According to ML-PBE0, C8H8OS2 (P-1) (remark: without LO-TO splitting) has a top optical phonon of 3238 cm⁻¹. According to ML-DD-r²SCANH with spin-orbit coupling, LiBa4Bi3O12 (Im-3m) has an estimated band gap of 2.65 eV. According to ML-r²SCAN+rVV10, a (110) slab of In2Na2SiTe6 (Fm-3m) has a surface energy of 0.28 J/m². At the ML-r2SCAN level, the (10-11) surface of Bi2H3F3 (R32) shows a surface energy of 0.17 J/m².